Output of a DFT surrogate for known or invented materials (not calculations)

BaFe4Sn6 [I-42m] was studied in ML-r2SCAN, where its bulk modulus −V(∂P/∂V) equals 60 GPa.
MnSmRbSe3 [Cmcm] was studied in ML-r2SCAN+rVV10, where its C12 equals 13 GPa.